Surrogate-model predictions for possibly hypothetical materials

| compound | functional | remark | work of separation [J/m²] |
|---|---|---|---|
| ZnWO4 (010)–NiAl (110) interface | ML-r²SCAN+rVV10 | this method failed a lab check | 0.84 |
| V(110) on Y2Si2O7(111) (thortveitite structure) | ML-r²SCAN+rVV10 | this method failed a lab check | 1.89 |
| MgSiN2 (010)–Sb (0001) interface | ML-r²SCAN+rVV10 | this method failed a lab check | 0.45 |
| Au(001) on PtSi(011) (MnP structure) | ML-r²SCAN+rVV10 | this method failed a lab check | 2.43 |
| VC (110)–V (110) interface | ML-r²SCAN+rVV10 | this method failed a lab check | 6.09 |
| Pd(001) on ZrN(001) (rock salt structure) | ML-r²SCAN+rVV10 | this method failed a lab check | 3.61 |
| Sr(001) on B-ended ScB2(0001) (aluminium diboride structure) | ML-r²SCAN+rVV10 | this method failed a lab check | 3.05 |
| WO3 (001)–NiAl (110) interface | ML-r²SCAN+rVV10 | this method failed a lab check | 0.94 |
| CeO2 (111)–Pb (001) interface | ML-r²SCAN+rVV10 | this method failed a lab check | 0.60 |
| W-ended W2B (001)–Ir (001) interface | ML-r²SCAN+rVV10 | this method failed a lab check | 6.59 |
| TaN-ended tungsten carbide-structured TaN (10−11)–Pd (001) interface | ML-r²SCAN+rVV10 | this method failed a lab check | 3.88 |
| LaB6 (111)–Os (0001) interface | ML-r²SCAN+rVV10 | this method failed a lab check | 3.05 |